Surrogate-model predictions

With ML-r2SCAN+rVV10, we obtain for Fe (100)/TlInSe$_2$ (110) (remark: this method failed a lab check: work of separation) a work of separation of 1.82 J/m².

With ML-r2SCAN+rVV10, we obtain for P63/mmc Hf(10-11) on Fm-3m Ag(111) a work of separation of 2.94 J/m².

Calculations on P-31m Ta2N(10-10) on P43212 ZnP2(001) with ML-r2SCAN+rVV10 (remark: this method failed a lab check: work of separation) yield a work of separation of 2.31 J/m².

Calculations on TaC (100)/ThOS (001) with ML-r2SCAN+rVV10 (remark: this method failed a lab check: work of separation) yield a work of separation of 0.8 J/m².

With ML-r2SCAN+rVV10, we obtain for Cd (10$\bar{1}$0)/IrSi (010) a work of separation of 2.35 J/m².

With ML-r2SCAN+rVV10, we obtain for Fm-3m InTe(111) on P-3m1 Ag2BaS2(0001) (remark: this method failed a lab check: work of separation) a work of separation of 0.78 J/m².

Calculations on AgInO$_2$ (01$\bar{1}$2)/Ag$_2$O (100) with ML-r2SCAN+rVV10 yield a work of separation of 1.26 J/m².

Calculations on P63/mmc PdTe(0001) on P4/mmm FePt(001) with ML-r2SCAN+rVV10 yield a work of separation of 2.88 J/m².

Calculations on P6222 NbGe2(10-11) on P6/mmm ThNi2(10-11) with ML-r2SCAN+rVV10 yield a work of separation of 2.96 J/m².

Calculations on Im-3m Nb(100) on P42/mnm SnO2(100) with ML-r2SCAN+rVV10 (remark: this method failed a lab check: work of separation) yield a work of separation of 4.13 J/m².

Calculations on TiSe$_2$ (0001)/AcOBr (001) with ML-r2SCAN+rVV10 (remark: this method failed a lab check: work of separation) yield a work of separation of 0.27 J/m².

With ML-r2SCAN+rVV10, we obtain for HgIn (01$\bar{1}$2)/TaO$_2$ (110) a work of separation of 1.08 J/m².

Calculations on P-4m2 HgCdTe2(112) [zincblende (110)] on Fm-3m MgS(100) with ML-r2SCAN+rVV10 yield a work of separation of 0.24 J/m².

Calculations on MnS (100)/CdO (100) with ML-r2SCAN+rVV10 yield a work of separation of 0.92 J/m².

Calculations on Pm-3m RuAl(111) on Fm-3m Rb2PtCl6(111) with ML-r2SCAN+rVV10 (remark: this method failed a lab check: work of separation) yield a work of separation of 1.26 J/m².

Calculations on TaB$_2$ (10$\bar{1}$2)/Rh (100) with ML-r2SCAN+rVV10 yield a work of separation of 5.18 J/m².

With ML-r2SCAN+rVV10, we obtain for TaNi$_2$ (112)/SrCaGe (101) (remark: this method failed a lab check: work of separation) a work of separation of 2.22 J/m².

With ML-r2SCAN+rVV10, we obtain for Pt$_2$Si$_3$ (0001)/TaS$_2$ (0001) a work of separation of 1.26 J/m².

With ML-r2SCAN+rVV10, we obtain for Be (0001)/SrSnO$_3$ (001) (remark: this method failed a lab check: work of separation) a work of separation of 2.49 J/m².

With ML-r2SCAN+rVV10, we obtain for PdHg (101)/Bi$_2$O$_2$Se (101) (remark: this method failed a lab check: work of separation) a work of separation of 0.72 J/m².

With ML-r2SCAN+rVV10, we obtain for La$_2$BiO$_2$ (101)/NaCl (100) (remark: this method failed a lab check: work of separation) a work of separation of 0.52 J/m².

Calculations on Nb$_3$B$_4$ (001)/ZrSi (111) with ML-r2SCAN+rVV10 yield a work of separation of 3.71 J/m².

With ML-r2SCAN+rVV10, we obtain for MgWO$_4$ (010)/TlInSe$_2$ (110) a work of separation of 0.29 J/m².

Calculations on R-3c CaCO3(10-14) on Immm Na2PtO2(011) with ML-r2SCAN+rVV10 yield a work of separation of 0.79 J/m².